Estimated by a model fitted to DFT

RbGeI$_3$(100) [Pm-3m]/BaZrO$_3$(100) [Pm-3m] interface / ML-predicted r2SCAN+rVV10 / interface separation energy: 0.6 J/m^2
SrNbO$_3$(010) [Pnma]/Ir$_2$P(110) [Fm-3m] interface / ML-predicted r2SCAN+rVV10 / interface separation energy: 2.5 J/m^2
HoS(100) [Fm-3m]/K$_2$Se(111) [Fm-3m] interface / ML-predicted r2SCAN+rVV10 (remark: this method failed a lab check: work of separation) / interface separation energy: 0.4 J/m^2
I-42m Zr3GeO8(001) on P41212 SiO2(001) / ML-predicted r2SCAN+rVV10 / interface separation energy: 2.9 J/m^2
LaPt$_2$(111) [Fd-3m]/La$_2$O$_2$S(0001) [P-3m1] interface / ML-predicted r2SCAN+rVV10 (remark: this method failed a lab check: work of separation) / interface separation energy: 1.2 J/m^2
Ta$_3$Al$_2$C(110) [P4$_1$32]/YB$_6$(110) [Pm-3m] interface / ML-predicted r2SCAN+rVV10 / interface separation energy: 3.5 J/m^2
Sn(101) [I4$_1$/amd]/ZnS(111)B [F-43m] interface / ML-predicted r2SCAN+rVV10 (remark: this method failed a lab check: work of separation) / interface separation energy: 0.8 J/m^2
Y$_2$BiO$_2$(103) [I4/mmm]/Ti(0001) [P6$_3$/mmc] interface / ML-predicted r2SCAN+rVV10 / interface separation energy: 2.6 J/m^2
R-3m B6As(0001) on 6H SiC(0001)A / ML-predicted r2SCAN+rVV10 / interface separation energy: 3.9 J/m^2
Ti(0001) [P6$_3$/mmc]/PdGa(100) [P2$_1$3] interface / ML-predicted r2SCAN+rVV10 / interface separation energy: 3.6 J/m^2
Sc$_2$C(10-10) [P-3m1]/HfIr$_3$(100) [Pm-3m] interface / ML-predicted r2SCAN+rVV10 / interface separation energy: 4.3 J/m^2
P21/m TaSe3(10-1) on P63/mmc Ti2GaC(0001) / ML-predicted r2SCAN+rVV10 / interface separation energy: 2.8 J/m^2
W$_2$C(010) [Pbcn]/CdAs$_2$(100) [I4$_1$22] interface / ML-predicted r2SCAN+rVV10 (remark: this method failed a lab check: work of separation) / interface separation energy: 2.3 J/m^2
ZrRu(111) [Pm-3m]/Nd$_2$O$_2$Se(01-11) [P-3m1] interface / ML-predicted r2SCAN+rVV10 (remark: this method failed a lab check: work of separation) / interface separation energy: 1.9 J/m^2
PdAs$_2$(110) [Pa-3]/FeSe$_2$(010) [Pnnm] interface / ML-predicted r2SCAN+rVV10 (remark: this method failed a lab check: work of separation) / interface separation energy: 1.3 J/m^2
ScAlN$_2$(100) [Pmc2$_1$] [wurtzite (11-20)]/ZnGeO$_3$(0001) [R-3] interface / ML-predicted r2SCAN+rVV10 / interface separation energy: 1.7 J/m^2
Ru$_5$Si$_3$(010) [Pbam]/Ag(111) [Fm-3m] interface / ML-predicted r2SCAN+rVV10 / interface separation energy: 2.5 J/m^2
Ca$_2$Pt$_3$O$_8$(0001) [R-3m]/SrCN$_2$(01-12) [R-3m] interface / ML-predicted r2SCAN+rVV10 / interface separation energy: 0.9 J/m^2
La$_2$TiO$_5$(100) [Pnma]/CsAgO(110) [I4/m] interface / ML-predicted r2SCAN+rVV10 / interface separation energy: 0.9 J/m^2
Ni$_2$In$_3$(0001) [P-3m1]/LuIr$_2$(111) [Fd-3m] interface / ML-predicted r2SCAN+rVV10 / interface separation energy: 2.8 J/m^2
CaMg$_2$N$_2$(0001) [P-3m1]/YPO$_4$(100) [I4$_1$/amd] interface / ML-predicted r2SCAN+rVV10 / interface separation energy: 1 J/m^2
K$_2$SnCl$_6$(110) [Fm-3m]/Mg$_2$Sn(110) [Fm-3m] interface / ML-predicted r2SCAN+rVV10 / interface separation energy: 1.1 J/m^2
MnIr(101) [P4/mmm]/TlI(010) [Cmcm] interface / ML-predicted r2SCAN+rVV10 (remark: this method failed a lab check: work of separation) / interface separation energy: 0.9 J/m^2
ZrO$_2$(100) [Pca2$_1$]/SnTe(100) [Fm-3m] interface / ML-predicted r2SCAN+rVV10 / interface separation energy: 0.4 J/m^2